Estimated by a model fitted to DFT

Within ML-predicted r²SCAN+rVV10, Li(110)/Ra(100) is found to have an ideal work of separation of 0.5 J/m2. I-43d Th3P4(110) on F-43m CdS(110) was studied in ML-predicted r²SCAN+rVV10, where its ideal work of separation equals 1 J/m2. Cu(100)/Sr$_{3}$SnO(110) was studied in ML-predicted r²SCAN+rVV10, where its ideal work of separation equals 1.2 J/m2. Within ML-predicted r²SCAN+rVV10, Ba$_{2}$ZnN$_{2}$(001)/AlInAs$_{2}$(001) [zincblende (100)] is found to have an ideal work of separation of 1.3 J/m2. CoPt(001)/SnO(001) was studied in ML-predicted r²SCAN+rVV10 (remark: this method failed a lab check: work of separation), where its ideal work of separation equals 2 J/m2. Within ML-predicted r²SCAN+rVV10, FeAl$_{6}$(100)/CdZnTe$_{2}$(100) [zincblende (110)] (remark: this method failed a lab check: work of separation) is found to have an ideal work of separation of 0.9 J/m2. Fm-3m SnTe(110) on P42/mnm SnO2(100) was studied in ML-predicted r²SCAN+rVV10, where its ideal work of separation equals 0.4 J/m2. Within ML-predicted r²SCAN+rVV10, YNi$_{2}$(111)/HfS$_{3}$(001) (remark: this method failed a lab check: work of separation) is found to have an ideal work of separation of 2.3 J/m2. Ta$_{2}$B(001)/ZrSi$_{2}$(010) was studied in ML-predicted r²SCAN+rVV10, where its ideal work of separation equals 5.4 J/m2. Within ML-predicted r²SCAN+rVV10, CoGe$_{2}$(110)/Ag$_{3}$PO$_{4}$(110) (remark: this method failed a lab check: work of separation) is found to have an ideal work of separation of 1.8 J/m2. NaHoS$_{2}$(10$\bar{1}$1)/RbYS$_{2}$(11$\bar{2}$0) was studied in ML-predicted r²SCAN+rVV10, where its ideal work of separation equals 0.8 J/m2. Within ML-predicted r²SCAN+rVV10, NiMnSb(110)/ScPt$_{3}$(100) is found to have an ideal work of separation of 3.5 J/m2. ZrMo$_{2}$(110)/TaRu(101) was studied in ML-predicted r²SCAN+rVV10, where its ideal work of separation equals 4.9 J/m2. Mo$_{2}$B(101)/Ti$_{3}$B$_{4}$(001) was studied in ML-predicted r²SCAN+rVV10, where its ideal work of separation equals 4 J/m2. PdHg(110)/Mo$_{2}$N(100) was studied in ML-predicted r²SCAN+rVV10, where its ideal work of separation equals 2.8 J/m2. YbSi$_{2}$(11$\bar{2}$0)/MgI$_{2}$(0001) was studied in ML-predicted r²SCAN+rVV10 (remark: this method failed a lab check: work of separation), where its ideal work of separation equals 0.4 J/m2. Ni$_{3}$Se$_{2}$(01$\bar{1}$2)/NbSi$_{2}$(10$\bar{1}$0) was studied in ML-predicted r²SCAN+rVV10, where its ideal work of separation equals 2.1 J/m2. Within ML-predicted r²SCAN+rVV10, Cu$_{2}$HgSiTe$_{4}$(001)/RbCaF$_{3}$(110) is found to have an ideal work of separation of 0.4 J/m2. I4/mcm V5Si3(101) on P63/mmc Pt2Si3(0001) was studied in ML-predicted r²SCAN+rVV10, where its ideal work of separation equals 3.9 J/m2. Fm-3m Cs2SnCl6(110) on Fm-3m RbI(110) was studied in ML-predicted r²SCAN+rVV10, where its ideal work of separation equals 0.3 J/m2. the Ni(001)–TiB(101) interface was studied in ML-predicted r²SCAN+rVV10 (remark: this method has passed no lab check, and failed one on pairs that react), where its ideal work of separation equals 4.5 J/m2. Ni(111)/HfSiO$_{4}$(101) was studied in ML-predicted r²SCAN+rVV10 (remark: this method failed a lab check: work of separation), where its ideal work of separation equals 1.4 J/m2. P4/mmm MnPt(001) on Fd-3m ZnAl2O4(100) was studied in ML-predicted r²SCAN+rVV10 (remark: this method failed a lab check: work of separation), where its ideal work of separation equals 2.8 J/m2. Cu$_{3}$Al(100)/BaMg$_{2}$As$_{2}$(0001) was studied in ML-predicted r²SCAN+rVV10 (remark: this method failed a lab check: work of separation), where its ideal work of separation equals 1.2 J/m2. Within ML-predicted r²SCAN+rVV10, CrO$_{2}$(100)/Sr$_{3}$V$_{2}$O$_{8}$(01$\bar{1}$2) (remark: this method failed a lab check: work of separation) is found to have an ideal work of separation of 1 J/m2. PtIn$_{2}$(110)/NbTe$_{2}$(20$\bar{1}$) was studied in ML-predicted r²SCAN+rVV10, where its ideal work of separation equals 0.8 J/m2. Within ML-predicted r²SCAN+rVV10, ScGe(001)/Pt$_{2}$Ge$_{3}$(100) is found to have an ideal work of separation of 2.5 J/m2. Within ML-predicted r²SCAN+rVV10, tetragonal YSi$_{2}$(103)/Ti$_{3}$AlC$_{2}$(0001) is found to have an ideal work of separation of 3.6 J/m2. YGe(111)/PtGe$_{2}$(010) was studied in ML-predicted r²SCAN+rVV10, where its ideal work of separation equals 2 J/m2. Within ML-predicted r²SCAN+rVV10, the Ir(001)–Ta$_{3}$N$_{5}$(110) interface (remark: this method failed its lab check) is found to have an ideal work of separation of 2.5 J/m2. PaAs$_{2}$(001)/Mo(100) was studied in ML-predicted r²SCAN+rVV10, where its ideal work of separation equals 3.1 J/m2. Within ML-predicted r²SCAN+rVV10, CdCl$_{2}$(0001)/SbI$_{3}$(0001) is found to have an ideal work of separation of 0.2 J/m2.